Learned estimates of DFT results for known or invented materials (not simulated directly):

ML-HSE06 hybrid DFT predicts that the (010) surface plane of O10Sn2Ti3 (Cmm2, orthorhombic) (from the bulk band edges) has an ionization potential (IP) of 8.33 eV.
ML-r2SCAN meta-GGA gives the (221) surface of Sr4PtTi2O10 (Cmce) (from the bulk band edges) an ionization potential (IP) of 5.60 eV.
ML-HSE06 hybrid DFT gives the (110) surface of MgTiO3 (P4mm) (from the bulk band edges) an ionization potential (IP) of 7.42 eV.
ML-HSE06 hybrid DFT predicts that the (001) surface plane of La2O4Sr (C2/m, monoclinic) (from the bulk band edges) has an ionization potential (IP) of 5.84 eV.
ML-HSE06 hybrid DFT predicts that the (10-11) surface plane of RbS2Sm (R-3m, rhombohedral) (from the bulk band edges) (remark: 4f levels left out) has an ionization potential (IP) of 4.92 eV.
ML-r²SCAN+rVV10 gives the (100) surface plane of AgInMg2Te4 (I-42m, tetragonal) (from the bulk band edges) an ionization potential (IP) of 6.23 eV.
ML-r²SCAN+rVV10 gives the (100) surface of KTlZrS3 (P21/m) (from the bulk band edges) an ionization potential (IP) of 3.93 eV.
ML-HSE06 hybrid DFT gives the (001) surface plane of Ag2NiO2Se2Sr2 (I4/mmm, tetragonal) (from the bulk band edges) an ionization potential (IP) of 5.94 eV.